Machine-learning estimates for possibly hypothetical materials:

Calculations on Ra2Li4GeO6 in Cmcm (at 300 K) with ML-r2SCAN meta-GGA yield a lattice thermal conductivity of 2.0 W/(m K).
Calculations on Y4Cu2AuZn in R-3m with ML-r2SCAN meta-GGA yield a reflectance (650 nm) of 48 %.
Calculations on Ca7Cr12Sn7 in P-1 with ML-r2SCAN+U yield a Debye temperature of the mean phonon frequency of 284 K.
With ML-r2SCAN meta-GGA, we obtain for La5Pd2Al in I4/mcm a sunlight absorbed by an opaque piece of 36 %.